Output of a DFT surrogate for possibly hypothetical materials:

an ML model of a dielectric-dependent hybrid with spin–orbit coupling predicts that NaTaO₃/KTaO₃, pseudomorphic on SrZr₀.₇₅Hf₀.₂₅O₃(001) (remark: this method failed a lab check) has a conduction band offset E_c(KTaO₃) − E_c(NaTaO₃) of -0.24 eV.